The following values are all machine-learning estimates of the named functional's results, rather than calculations or measurements. Some random noise has been added.

This section concerns Se$_{\mathrm{O}}$-Zn$_{\mathrm{Sr}}$ in antiferrodistortive SrTiO$_3$, whose binding energy (positive if they attract) (between neutral defects) in ML-predicted HSE06 hybrid DFT is 1.6 eV.
Using ML-predicted HSE06 hybrid DFT, we find that the association energy (neutral pair from neutral constituents, energy cost of separating the pair) for P replacing O complexed with Ta at an interstitial site in wurtzite ZnO is 2.3 eV.
For a system consisting of a W–F defect pair (WZn–FTe) in cubic ZnTe (zinc telluride) (F-43m, no. 216), the ML-predicted HSE06 hybrid DFT binding energy (positive if they attract) (between neutral defects) is 0.28 eV.
According to ML-predicted HSE06 hybrid DFT, the binding energy of the complex (positive if bound) for neutral pair from neutral constituents for a pair made of a Ta-for-Zn substitution and vanadium at an interstitial site in cubic ZnTe equals about 2.5 eV.
